Values estimated by a neural network for possibly hypothetical materials (not simulated directly)

YPtB (yttrium platinum boride) (space group Cmcm, orthorhombic); ML-r2SCAN; reflectance at 450 nm: 42 %
CaLaIr$_{4}$Sn$_{4}$ intermetallic (space group P4/mmm, tetragonal); ML-r2SCAN; reflectance at 450 nm: 42 %
Ho$_{2}$Ir$_{2}$O$_{7}$ (holmium iridium oxide) (space group Fd$\bar{3}$m, cubic); ML-r2SCAN; reflectance at 450 nm: 17 %
Ca$_{2}$Cu$_{6}$Zn intermetallic (space group Fm$\bar{3}$m, cubic); ML-r2SCAN; reflectance at 450 nm: 61 %